Properties predicted by machine learning for real and hypothetical materials (not calculations):

* rutile RuO₂(101)/6H SiC(101̄0) Schottky contact: ML-r2SCAN+rVV10 with HSE06 band edges (remark: this method failed a lab check) electron barrier 1.8 eV
* fcc Al(110)/hexagonal Al₅C₃N(0001) Schottky contact: ML-r2SCAN+rVV10 with HSE06 band edges (remark: this method failed a lab check) electron barrier 0.6 eV
* orthorhombic Hf₃AlN(001)/orthorhombic Sr₂Nb₂O₇(010) Schottky contact: ML-r2SCAN+rVV10 with HSE06 band edges (remark: this method failed a lab check) electron barrier 0.0 eV
* monoclinic Pt₃Si(110)/cubic SrTiO₃(100) Schottky contact: ML-r2SCAN+rVV10 with HSE06 band edges (remark: this method failed a lab check) electron barrier 0.5 eV
* B2 HoRh(100)/chalcopyrite AgGaTe₂(110) Schottky contact: ML-r2SCAN+rVV10 with HSE06 band edges (remark: this method failed a lab check; 4f levels left out) electron barrier 0.4 eV
* monoclinic TaSb₂(001)/rhombohedral Ca₂AsI(101̄4) Schottky contact, coincidence cell 3: ML-r2SCAN+rVV10 with HSE06 band edges (remark: this method failed a lab check) electron barrier 0.8 eV
* tetragonal Ti₄O₅(101)/cubic CsH(100) Schottky contact: ML-r2SCAN+rVV10 with HSE06 band edges (remark: this method failed a lab check) electron barrier 0.3 eV
* tetragonal MoO₂(101)/trigonal SrZn₂P₂(0001) Schottky contact: ML-r2SCAN+rVV10 with HSE06 band edges (remark: this method failed a lab check) electron barrier 0.6 eV
* NaCl-type ThGe(100)/TiO₂(100) (P4₂/mnm) Schottky contact: ML-r2SCAN+rVV10 with HSE06 band edges (remark: this method failed a lab check) electron barrier 0.5 eV
* orthorhombic YGe(001)/rhombohedral Al₂O₃(011̄2) Schottky contact, coincidence cell 4: ML-r2SCAN+rVV10 with HSE06 band edges (remark: this method failed a lab check) electron barrier 3.2 eV
* cubic ScPt(110)/orthorhombic Ca₃VN₃(010) Schottky contact: ML-r2SCAN+rVV10 with HSE06 band edges (remark: this method failed a lab check) electron barrier 0.6 eV
* tetragonal Ta₄N₅(100)/grossite CaAl₄O₇(100) Schottky contact: ML-r2SCAN+rVV10 with HSE06 band edges (remark: this method failed a lab check) electron barrier 1.3 eV